Estimated by a model fitted to DFT

* 2H-MoS2 (space group P63/mmc), Sn on Mo's site next to interstitial N: surrogate HSE06 binding energy (positive if they attract) (Sn_Mo(-1) + N_i(+1) → Sn_Mo–N_i(0)) 0.91 eV
* gallium arsenide (GaAs), (Be_{i}–Mg_{Ga}) defect complex: estimated HSE06 binding energy (positive if they attract) (between neutral defects) 1.63 eV
* α-quartz silica (space group P3221, #154), (Li_{i}–Ge_{Si}) defect complex: ML-estimated HSE06 binding energy (positive if they attract) (Fermi level at the valence band's top) 0.02 eV
* diamond (carbon), (Fe_{C}–Al_{C}) defect complex: ML-predicted HSE06 binding energy (positive if they attract) (between neutral defects) 2.32 eV
* m-hafnium oxide, (Be_{i}–P_{Hf}) defect complex: ML-HSE06 binding energy (positive if they attract) (P_Hf(+1) + Be_i(+2) → P_Hf–Be_i(+3)) 0.63 eV
* zircon (ZrSiO4), (Be_{Zr}–Be_{Si}) defect complex: estimated HSE06 binding energy (positive if they attract) (Be_Si(0) + Be_Zr(0) → Be_Si–Be_Zr(0)) 1.74 eV
* aluminum nitride (AlN), (Co_{i}–Mg_{Al}) defect complex: estimated HSE06 binding energy (positive if they attract) (Mg_Al(0) + Co_i(+2) → Mg_Al–Co_i(+2)) 1.47 eV
* beta-Ga2O3 (space group C2/m), Ca on Ga's site next to Mo on Ga's site: ML-estimated HSE06 binding energy (positive if they attract) (Ca_Ga(-1) + Mo_Ga(0) → Ca_Ga–Mo_Ga(-1)) 0.06 eV
* zinc selenide (ZnSe), (I_{Se}–Hf_{Zn}) defect complex: ML-predicted HSE06 binding energy (positive if they attract) (Fermi level at the conduction band's bottom) 0.31 eV
* beta-silicon nitride, (Mn_{i}–Hf_{Si}) defect complex: ML-predicted HSE06 binding energy (positive if they attract) (Hf_Si(0) + Mn_i(+1) → Hf_Si–Mn_i(+1)) 0.56 eV
* HfZrO4 (space group Pc), Al on Hf's site next to P on O's site, an ordered alloy: surrogate HSE06 binding energy (positive if they attract) (Fermi level at the host's own trapped hole's level) 2.59 eV
* anatase titanium dioxide (space group I41/amd, #141), (Ta_{Ti}–Al_{Ti}) defect complex: surrogate HSE06 binding energy (positive if they attract) (between neutral defects) 3.02 eV
* m-zirconia, (Ti_{Zr}–Mo_{Zr}) defect complex: ML-HSE06 binding energy (positive if they attract) (Mo_Zr(+2) + Ti_Zr(0) → Mo_Zr–Ti_Zr(+2)) 0.21 eV
* zincblende silicon carbide, (Ni_{i}–C_{Si}) defect complex: ML-estimated HSE06 binding energy (positive if they attract) (between neutral defects) 0.91 eV
* sinoite (disilicon dinitride oxide), vanadium in an interstitial position adjacent to a substitutional Te impurity at the O site: ML-estimated HSE06 binding energy (positive if they attract) (Fermi level at the conduction band's bottom) 0.08 eV
* zinc-blende GaP (space group F-43m), Se on P's site next to Te on P's site: ML-predicted HSE06 binding energy (positive if they attract) (between neutral defects) -0.37 eV